Estimates for ideal, clean interfaces

Ir2Si (001) (Pnma)/Cd (0001) (P6_3/mmc) junction by estimated r²SCAN+rVV10 → interfacial work of separation 2.27 J m-2
Ca(111) on PbF2(111) (fluorite structure) by estimated r²SCAN+rVV10 (remark: this method failed a lab check: a work of adhesion's change between two substrates) → interfacial work of separation 1.06 J m-2
LaGa2 (10-12) (P6/mmm)/Ba3In2O6 (001) (I4/mmm) junction by estimated r²SCAN+rVV10 (remark: this method failed a lab check: work of separation) → interfacial work of separation 1.34 J m-2
MgAg (110) (Pm-3m)/NbFeSb (110) (F-43m) junction by estimated r²SCAN+rVV10 (remark: this method failed a lab check: work of separation) → interfacial work of separation 2.27 J m-2
Ti3AlC (110) (Pm-3m)/YZn (100) (Pm-3m) junction by estimated r²SCAN+rVV10 → interfacial work of separation 3.43 J m-2
Au2O3 (110) (Fdd2)/InGaAs2 (112) (P-4m2) [zincblende (110)] junction by estimated r²SCAN+rVV10 → interfacial work of separation 2.69 J m-2
ScGe2 (001) (Cmcm)/HoS (100) (Fm-3m) junction by estimated r²SCAN+rVV10 → interfacial work of separation 1.42 J m-2
P63/mmc Hf(10-11) on Pnma SnSe(100) by estimated r²SCAN+rVV10 (remark: this method failed a lab check: work of separation) → interfacial work of separation 2.52 J m-2
Nb3Au (100) (Pm-3n)/Rb2CaH4 (001) (I4/mmm) junction by estimated r²SCAN+rVV10 (remark: this method failed a lab check: work of separation) → interfacial work of separation 0.87 J m-2
Ba3SnO (110) (Pm-3m)/LaRh2 (110) (Fd-3m) junction by estimated r²SCAN+rVV10 → interfacial work of separation 1.84 J m-2
Y5Si3 (10-10) (P6_3/mcm)/Nb2AlC (0001) (P6_3/mmc) junction by estimated r²SCAN+rVV10 → interfacial work of separation 3.82 J m-2
IrO2 (100) (P4_2/mnm)/HoTe (100) (Fm-3m) junction by estimated r²SCAN+rVV10 → interfacial work of separation 2.96 J m-2
YZn (100) (Pm-3m)/Sr (10-10) (P6_3/mmc) junction by estimated r²SCAN+rVV10 → interfacial work of separation 1.59 J m-2
CoSi2 (110) (Fm-3m)/Ir3Si (110) (I4/mcm) junction by estimated r²SCAN+rVV10 → interfacial work of separation 5.04 J m-2
Pnma MoGe2(001) on Fm-3m MgO(100) by estimated r²SCAN+rVV10 (remark: this method failed a lab check: work of separation) → interfacial work of separation 0.94 J m-2
Al2O3 (100) (C2/m)/RbHoS2 (0001) (R-3m) junction by estimated r²SCAN+rVV10 → interfacial work of separation 0.19 J m-2
Tm (0001) (P6_3/mmc)/NdPt2 (111) (Fd-3m) junction by estimated r²SCAN+rVV10 → interfacial work of separation 3.47 J m-2
WC (11-20) (P-6m2)/YSi (001) (Cmcm) junction by estimated r²SCAN+rVV10 → interfacial work of separation 2.98 J m-2
DyH2 (111) (Fm-3m)/Cu2HgSiTe4 (103) (I-42m) junction by estimated r²SCAN+rVV10 (remark: this method failed a lab check: work of separation) → interfacial work of separation 1.23 J m-2
Im-3 IrP3(100) on Pnma CaZrO3(010) by estimated r²SCAN+rVV10 → interfacial work of separation 1.18 J m-2
TiRu (110) (Pm-3m)/BaAgP (10-10) (P6_3/mmc) junction by estimated r²SCAN+rVV10 (remark: this method failed a lab check: work of separation) → interfacial work of separation 1.84 J m-2
NiSi (011) (Pnma)/Sc2C (01-11) (P-3m1) junction by estimated r²SCAN+rVV10 → interfacial work of separation 3.23 J m-2
CoSi2 (111) (fluorite structure)/Li (110) interface by estimated r²SCAN+rVV10 (remark: this method has passed no lab check, and failed one on pairs that react) → interfacial work of separation 2.48 J m-2
TaC (100) (Fm-3m)/Mo3Te4 (01-12) (R-3) junction by estimated r²SCAN+rVV10 → interfacial work of separation 0.76 J m-2
WC (10-11) (P-6m2)/ZnTiO3 (10-14) (R-3) junction by estimated r²SCAN+rVV10 (remark: this method failed a lab check: work of separation) → interfacial work of separation 2.35 J m-2
Pm-3m PrCd(111) on P-3m1 MgO2H2(0001) by estimated r²SCAN+rVV10 (remark: this method failed a lab check: work of separation) → interfacial work of separation 0.92 J m-2
Ru-terminated RuSi (111) (caesium chloride structure)/Be (0001) interface by estimated r²SCAN+rVV10 (remark: this method has passed no lab check, and failed one on pairs that react) → interfacial work of separation 3.75 J m-2
I41/amd Sn(110) on P3121 BaZnO2(10-10) by estimated r²SCAN+rVV10 (remark: this method failed a lab check: work of separation) → interfacial work of separation 1.07 J m-2
I4/mcm Mo5Ge3(110) on R-3m BaTiF6(10-10) by estimated r²SCAN+rVV10 (remark: this method failed a lab check: work of separation) → interfacial work of separation 0.75 J m-2
PtGe (001) (Pnma)/MoN (10-11) (P6_3mc) junction by estimated r²SCAN+rVV10 → interfacial work of separation 2.71 J m-2
YScO3 (100) (Pnma)/NaMgF3 (010) (Pnma) junction by estimated r²SCAN+rVV10 → interfacial work of separation 1.12 J m-2
BaF2 (111) (Fm-3m)/Ge4As2Te7 (0001) (R-3m) junction by estimated r²SCAN+rVV10 → interfacial work of separation 0.29 J m-2